Estimates, from a fitted model

ML-estimated bulk modulus K [GPa]
SmIrGa: 120
I2O3: 29
NiBiSeO: 80
Ba0.42Ni4Sb5.49Ge6.51: 90
Ge3P4: 52
ZnBi2Se4: 38
P0.2W0.8B: 330
Cs0.97Rb0.03Pb2Br5: 13
CeTiO4: 190
Cu2Mo3N: 270
ZrCu3Cl (I4mm): 90
Co7Au: 180
FeI12: 10
Er2ZnSe4: 63
RbAgWO4: 40
Nd7Al3Ga3Rh3: 75